Estimates, from a fitted model

What's the ML-estimated c-axis length of LaCsCl$_4$ (space group I4$_1$/a)? It's 1.592 nm.